| formula | theory | remark | n-SBH [eV] |
|---|---|---|---|
| Ni(111)/ML ZrSe<sub>2</sub> | ML-r2SCAN+rVV10 with HSE06 band edges | this method failed a lab check | 0.30 |
| Ti(10-11)/ML MoTe<sub>2</sub> | ML-r2SCAN+rVV10 with HSE06 band edges | this method failed a lab check | 0.67 |
| Pd(100)/ML MoSe<sub>2</sub> | ML-r2SCAN+rVV10 with HSE06 band edges | this method failed a lab check | 0.99 |
| TaN(110)/ML MoSi<sub>2</sub>N<sub>4</sub> | ML-r2SCAN+rVV10 with HSE06 band edges | this method failed a lab check | -0.01 |
| monolayer SnO on ZrC(100) | ML-r2SCAN+rVV10 with HSE06 band edges | this method failed a lab check | 1.81 |
| Ti<sub>2</sub>CCl<sub>2</sub>/ML InSe | ML-r2SCAN+rVV10 with HSE06 band edges | this method failed a lab check | 0.70 |
| Zn(10-10)/ML SnS<sub>2</sub> | ML-r2SCAN+rVV10 with HSE06 band edges | this method failed a lab check | 0.18 |
| monolayer h-BN on Bi(0001) | ML-r2SCAN+rVV10 with HSE06 band edges | this method failed a lab check | 2.83 |
| NiTe<sub>2</sub>/ML Bi<sub>2</sub>Se<sub>3</sub> | ML-r2SCAN+rVV10 with HSE06 band edges | this method failed a lab check | -0.62 |
| Zn(10-10)/ML InSe | ML-r2SCAN+rVV10 with HSE06 band edges | this method failed a lab check | 0.24 |
| Td-MoTe<sub>2</sub>/ML WSi<sub>2</sub>N<sub>4</sub> | ML-r2SCAN+rVV10 with HSE06 band edges | this method failed a lab check | 1.68 |
| Ir(110)/ML h-BN | ML-r2SCAN+rVV10 with HSE06 band edges | this method failed a lab check | 2.42 |
| monolayer PtSe2 on Sc(10-10) | ML-r2SCAN+rVV10 with HSE06 band edges | this method failed a lab check | 1.64 |
| monolayer α-In2Se3 (tetrahedral In down) on Pb(110) | ML-r2SCAN+rVV10 with HSE06 band edges | this method failed a lab check | 0.15 |
| HfTe<sub>2</sub>/ML Sb<sub>2</sub>Te<sub>3</sub> | ML-r2SCAN+rVV10 with HSE06 band edges | this method failed a lab check | 0.36 |
| ZrN(100)/ML PbI<sub>2</sub> | ML-r2SCAN+rVV10 with HSE06 band edges | this method failed a lab check | 0.45 |